Estimated by a model fitted to DFT

## P6/mmm FeSn(20-21) on Pnma SrCO3(101)
ML-r2SCAN+rVV10 results
remark: this method failed a lab check: work of separation
work of separation (WoS): 0.66 J/m^2

## P63mc GaN(10-10) on I41/a SrMoO4(001)
ML-r2SCAN+rVV10 results
work of separation (WoS): 0.86 J/m^2

## gold(100) (Fm3̄m)/potassium bismuthide (101̄0) (P6₃/mmc)
ML-r2SCAN+rVV10 results
remark: this method failed a lab check: work of separation
work of separation (WoS): 1.07 J/m^2

## manganese phosphorus trisulfide (001) (C2/m)/Cu₂CdSiS₄(110) (Pmn2₁)
ML-r2SCAN+rVV10 results
work of separation (WoS): 0.26 J/m^2

## Cmcm FeAl6(001) on P63/mmc RhTe(10-10)
ML-r2SCAN+rVV10 results
work of separation (WoS): 1.87 J/m^2

## platinum diselenide (0001) (P3̄m1)/BiCuS₂(001) (Pnma)
ML-r2SCAN+rVV10 results
remark: this method failed a lab check: work of separation
work of separation (WoS): 0.47 J/m^2

## ruthenium aluminide (110) on scandium nitride (001) (rock salt type)
ML-r2SCAN+rVV10 results
remark: this method failed its lab check
interfacial cleavage energy: 1.77 J/m^2

## tungsten(110) (Im3̄m)/nickel subsulfide (011̄2) (R32)
ML-r2SCAN+rVV10 results
work of separation (WoS): 3.76 J/m^2

## niobium carbide (100) (Fm3̄m)/Zr₂Ni(110) (I4/mcm)
ML-r2SCAN+rVV10 results
work of separation (WoS): 3.1 J/m^2

## Y(0001) on KBr(110) (rock salt structure)
ML-r2SCAN+rVV10 results
remark: this method failed a lab check: a work of adhesion's change between two substrates
interfacial cleavage energy: 0.59 J/m^2

## Cu₂SnTe₃(101) (Imm2)/titanium disilicide (001) (Fddd)
ML-r2SCAN+rVV10 results
work of separation (WoS): 1.6 J/m^2

## CuPd(110) on disilicon dinitride oxide (110) (sinoite type)
ML-r2SCAN+rVV10 results
remark: this method failed its lab check
interfacial cleavage energy: 1.88 J/m^2

## nickel arsenide (101̄0) (P6₃/mmc)/gallium selenide (0001) (P6̄m2)
ML-r2SCAN+rVV10 results
remark: this method failed a lab check: work of separation
work of separation (WoS): 0.24 J/m^2

## P63/mcm Y5Ge3(10-10) on Pm-3m BaNbO3(100)
ML-r2SCAN+rVV10 results
work of separation (WoS): 2.26 J/m^2

## indium arsenide (100) (F4̄3m)/tellurium(101̄0) (P3₁21)
ML-r2SCAN+rVV10 results
work of separation (WoS): 0.6 J/m^2

## Fdd2 Ba3P4(010) on Cmcm CaPtO3(010)
ML-r2SCAN+rVV10 results
work of separation (WoS): 2.75 J/m^2

## magnesium bromide (0001) (P3̄m1)/calcium chloride (110) (Pnnm)
ML-r2SCAN+rVV10 results
work of separation (WoS): 0.14 J/m^2

## P-6m2 NbN(10-12) on P63/mmc AlTi4N3(0001)
ML-r2SCAN+rVV10 results
work of separation (WoS): 4.53 J/m^2

## niobium(111) (Im3̄m)/scandium diboride (101̄1) (P6/mmm)
ML-r2SCAN+rVV10 results
work of separation (WoS): 3.64 J/m^2

## Cmcm BaPd(010) on Fm-3m ScAs(100)
ML-r2SCAN+rVV10 results
work of separation (WoS): 0.83 J/m^2

## I4/mmm In(001) on Fm-3m LaH2(111)
ML-r2SCAN+rVV10 results
work of separation (WoS): 1.42 J/m^2

## AlInN₂(010) (Pmc2₁) [wurtzite (10-10)]/SrZn₂As₂(101̄1) (P3̄m1)
ML-r2SCAN+rVV10 results
work of separation (WoS): 1.33 J/m^2

## bismuth oxyselenide (112) (I4/mmm)/silver bromide (111) (Fm3̄m)
ML-r2SCAN+rVV10 results
work of separation (WoS): 0.71 J/m^2

## P63/mmc MoS2(0001) on F-43m AlSb(111)B
ML-r2SCAN+rVV10 results
work of separation (WoS): 0.26 J/m^2